Estimated by a model fitted to DFT

InGaZnO4 (P2/m), Fe substituting for In adjacent to Y on the In sublattice, an ordered alloy | ML-predicted HSE06 | complex binding energy for total charge -1 0.1 eV
rutile SnO2 (P42/mnm), Na_i defect and interstitial C side by side | surrogate HSE06 (remark: shallow levels aren't counted) | transition level above valence band (+5/+3) 1.37 eV
monoclinic HfO2 (P21/c), Mn interstitial with Nb on the Hf sublattice as its nearest neighbour | surrogate HSE06 | binding energy (positive if they attract) (Nb_Hf(+1) + Mn_i(+4) → Nb_Hf–Mn_i(+5)) -0.66 eV
α-Al2O3, Cu_Al substitution next to La replacing an Al atom | ML-predicted HSE06 | binding energy at E_F = the conduction band's bottom 0.35 eV
3C-SiC (F-43m), interstitial hydrogen beside a germanium atom occupying a silicon site | surrogate HSE06 | E_B (neutral) 0.13 eV
C (Fd-3m), Be on C's site next to interstitial Cl | estimated HSE06 | binding energy (Fermi level at the valence band's top) 4.31 eV
diamond cubic Si (Fd-3m), extra Mn atom between lattice sites and a single Pd atom replacing Si side by side | ML-predicted HSE06 (remark: shallow levels aren't counted) | 0/-1 thermodynamic level (from VBM) 0.99 eV
hexagonal La2O3, single Be atom replacing La as a nearest neighbour of the B-on-La substitution | surrogate HSE06 (remark: shallow levels aren't counted) | CBM-referenced depth of ε(+1/-1) 4.03 eV
β-Ga2O3, Li_Ga substitution next to a Co atom at an interstitial site | ML-estimated HSE06 | binding energy (positive if they attract) (Fermi level at the host's own trapped hole's level) 0.57 eV
beta-Si3N4, complex of strontium substituting for silicon and an oxygen atom at an interstitial site | ML-predicted HSE06 (remark: shallow levels aren't counted) | +2/+1 level below the conduction band minimum 5.67 eV
MgO, beryllium substitutional on magnesium paired with vanadium in an interstitial position | ML-predicted HSE06 (remark: shallow levels aren't counted) | double acceptor level (2−/1−) above E_v 6.53 eV
wurtzite AlN, La_Al-H_i complex | surrogate HSE06 | binding energy (positive if they attract) (Fermi level at the valence band's top) 0.29 eV
SiGe, ordered as zinc blende (the real alloy is random), complex of Sn replacing a Ge atom and interstitial Li | ML-HSE06 | binding energy (positive if they attract) (Sn_Ge(0) + Li_i(+1) → Sn_Ge–Li_i(+1)) 0.09 eV
monoclinic ZrO2, complex of one Ga atom in place of a host Zr atom and substitutional P on the O site at nearest-neighbour separation | surrogate HSE06 | binding energy (positive if they attract) (Ga_Zr(-1) + P_O(+7) → Ga_Zr–P_O(+6)) 2.92 eV
GaN (P63mc), As in interstitial configuration, q = +1, wurtzite | ML-r2SCAN | migration barrier 0.93 eV
litharge-type SnO, Ta in interstitial configuration with charge +4 | ML-estimated r2SCAN | energy barrier for diffusion (excluding formation) 1.29 eV